an ML model of a dielectric-dependent hybrid + spin-orbit coupling predicts that NaSbO3/PbZrO3, strained to NaNbO3 (001) (remark: this method failed a lab check) has an electron barrier from the first layer into the second of 1.4 eV.
an ML model of a dielectric-dependent hybrid + spin-orbit coupling predicts that LaLuO3/BaTi0.25Ge0.75O3, strained to PbSnO3 (001) (remark: this method failed a lab check) has an electron barrier from the first layer into the second of -3.9 eV.
an ML model of a dielectric-dependent hybrid + spin-orbit coupling predicts that PbSn0.5Ti0.5O3/AgTaO3 on GdScO3(001) (remark: this method failed a lab check) has an electron barrier from the first layer into the second of -0.1 eV.
an ML model of a dielectric-dependent hybrid + spin-orbit coupling predicts that Y0.5Bi0.5ScO3/KTaO3, strained to NdGaO3 (001) (remark: this method failed a lab check) has an electron barrier from the first layer into the second of -1.5 eV.
an ML model of a dielectric-dependent hybrid + spin-orbit coupling gives KNbO3/Sr0.5Pb0.5Zr0.5Ge0.5O3, strained to LaScO3 (001) (remark: this method failed a lab check) an electron barrier from the first layer into the second of 2.2 eV.
an ML model of a dielectric-dependent hybrid + spin-orbit coupling predicts that LaGaO3/Sr0.5Pb0.5Sn0.5Ge0.5O3, strained to Sr0.5Pb0.5Hf0.75Ge0.25O3 (001) (remark: this method failed a lab check) has an electron barrier from the first layer into the second of -2.6 eV.
an ML model of a dielectric-dependent hybrid + spin-orbit coupling gives SrSnO3/La0.5Bi0.5ScO3, strained to NdScO3 (001) (remark: this method failed a lab check) an electron barrier from the first layer into the second of 0.9 eV.
an ML model of a dielectric-dependent hybrid + spin-orbit coupling gives β-Al1.25In0.5Ga0.25O3/β-Al0.25In0.5Ga1.25O3 on β-Al0.5Ga1.5O3(001) (remark: this method failed a lab check) an electron barrier from the first layer into the second of -0.6 eV.